Surrogate-model predictions

When LuNiSb(110) on RbDyS2(10-14) is calculated with estimated r²SCAN+rVV10, the work of separation per unit area is 1.13 J m⁻².
We ran estimated r²SCAN+rVV10 on CoB(110) on Na(100) and found that its work of separation per unit area is 1.82 J m⁻².
We ran estimated r²SCAN+rVV10 on P63/mcm Hf5Si3(10-10) on F-43m GaP(100) (remark: this method failed a lab check: work of separation) and found that its work of separation per unit area is 3.22 J m⁻².
We ran estimated r²SCAN+rVV10 on TiW(100) [bcc (100)] on Sr2ZnN2(001) (remark: this method failed a lab check: work of separation) and found that its work of separation per unit area is 1.63 J m⁻².
We ran estimated r²SCAN+rVV10 on MoGe2(001) on Cu(110) and found that its work of separation per unit area is 3.01 J m⁻².
We ran estimated r²SCAN+rVV10 on I4/m Nb4N5(001) on Pnma Sr3SiO(010) (remark: this method failed a lab check: work of separation) and found that its work of separation per unit area is 2.01 J m⁻².
When Ti(0001) on LaAlO3(11−20) (rhombohedral perovskite structure) is calculated with estimated r²SCAN+rVV10 (remark: this method failed a lab check: a work of adhesion's change between two substrates), the interface separation energy is 2.5 J m⁻².
We ran estimated r²SCAN+rVV10 on Li2AgSb(110) on BaAu2O4(112) and found that its work of separation per unit area is 2.94 J m⁻².